Values estimated by a neural network for known or invented materials:

ML-DFT-r2SCAN run on HoAuIn2 (Cmcm) finished: resistivity times mean free path along worst axis = 25 ×10⁻¹⁶ Ω m²
ML-DFT-r2SCAN run on Fe2PtB2 (I4/mmm) finished: resistivity times mean free path along worst axis = 25 ×10⁻¹⁶ Ω m²